Neural-network predictions for known or invented materials (not simulated directly):

1. Co2AlSi (I4/mmm): ML-r²SCAN plasma energy 5.52 eV